Machine-learning estimates, not calculations

Compound	Theory	Remark	Work of separation W_sep [J/m^2]
I4/mmm WSi2(001) on F-43m CdTe(111)B	ML-estimated r²SCAN+rVV10	this method failed a lab check: work of separation	0.78
L21 Co2MnGe(100)/cubic MgAu(111) interface	ML-estimated r²SCAN+rVV10	-	2.82
α-Co2Si(001)/tetragonal TaP(103) interface	ML-estimated r²SCAN+rVV10	-	3.24
cubic Na2S(111)/antifluorite Na2O(110) interface	ML-estimated r²SCAN+rVV10	-	0.67
cubic VN(100)/orthorhombic LaOS(110) interface	ML-estimated r²SCAN+rVV10	this method failed a lab check: work of separation	0.83
P3121 BeF2(10-11) on P-3m1 CaI2(0001)	ML-estimated r²SCAN+rVV10	-	0.17
Fm-3m TaC(100) on F-43m SiC(100)	ML-estimated r²SCAN+rVV10	this method failed a lab check: work of separation	3.52
tetragonal MnGa(001)/cubic GaSb(100) interface	ML-estimated r²SCAN+rVV10	this method failed a lab check: work of separation	2.24
tetragonal TaTe4(100)/tetragonal Nb4N5(001) interface	ML-estimated r²SCAN+rVV10	-	0.89
hexagonal TaB2(0001)/B35 CoSn(10-10) interface	ML-estimated r²SCAN+rVV10	-	4.41
trigonal IrGe4(0001)/trigonal TiSe2(0001) interface	ML-estimated r²SCAN+rVV10	-	1.01
Cmcm ScSi(010) on Pnma Bi2S3(100)	ML-estimated r²SCAN+rVV10	this method failed a lab check: work of separation	1.28
A15 Cr3Si(100)/orthorhombic PtGe2(101) interface	ML-estimated r²SCAN+rVV10	-	3.73
face-centered cubic Au(110)/cubic SrF2(110) interface	ML-estimated r²SCAN+rVV10	this method failed a lab check: work of separation	0.65
rhombohedral BiAlO3(11-20)/cubic Li2Te(110) interface	ML-estimated r²SCAN+rVV10	-	0.96
inverse perovskite Ti3InN(111)/cubic Laves phase LuIr2(111) interface	ML-estimated r²SCAN+rVV10	-	5.1
P-62m Pd2Si(10-10) on C2/m CuAl(11-2)	ML-estimated r²SCAN+rVV10	-	3.15
tetragonal CdSnAs2(110)/orthorhombic LaYO3(100) interface	ML-estimated r²SCAN+rVV10	-	1.2
cubic Laves phase PrMg2(110)/tetragonal CuGaS2(110) interface	ML-estimated r²SCAN+rVV10	this method failed a lab check: work of separation	1.96
monoclinic MoO2(010)/monoclinic GdNbO4(110) interface	ML-estimated r²SCAN+rVV10	this method failed a lab check: work of separation	1.04
SnSe(111) [Cmcm]/rhombohedral Tl2O(0001) interface	ML-estimated r²SCAN+rVV10	-	0.38
tetragonal Sn(110)/tetragonal Hf3Si2(110) interface	ML-estimated r²SCAN+rVV10	-	3.07
rhombohedral Bi2Te2Se(0001)/monoclinic HfSe3(10-1) interface	ML-estimated r²SCAN+rVV10	-	0.27
matlockite-type BaHBr(001)/orthorhombic SrZnO2(100) interface	ML-estimated r²SCAN+rVV10	-	0.3
I4/mcm Zr2Si(101) on Pmmn TaNi3(010)	ML-estimated r²SCAN+rVV10	-	4.5
hexagonal MgTe(10-10)/tetragonal BaTe2(100) interface	ML-estimated r²SCAN+rVV10	-	0.86
rhombohedral Bi4Se3(0001)/tetragonal Ba4As2O(110) interface	ML-estimated r²SCAN+rVV10	this method failed a lab check: work of separation	0.47
α-Al(111)/CsCl-type YAg(111) interface	ML-estimated r²SCAN+rVV10	-	2.15
orthorhombic Sb2S3(100)/hexagonal PbI2(0001) [4H polytype] interface	ML-estimated r²SCAN+rVV10	-	0.16
orthorhombic SrCO3(100)/tetragonal BaTiO3(100) interface	ML-estimated r²SCAN+rVV10	-	0.88
Ga(010) deposited on ZnTiO3(0001)	ML-estimated r²SCAN+rVV10	this method failed a lab check: a work of adhesion's change between two substrates	0.96
orthorhombic GeSe(100)/monoclinic Te2O5(100) interface	ML-estimated r²SCAN+rVV10	-	1.28